Estimates for ideal, clean interfaces

cubic SrMg(110)/orthorhombic calcium zirconate (010) stack
functional: estimated r²SCAN+rVV10
remark: this method failed a lab check: work of separation
separation work: 1 J/m^2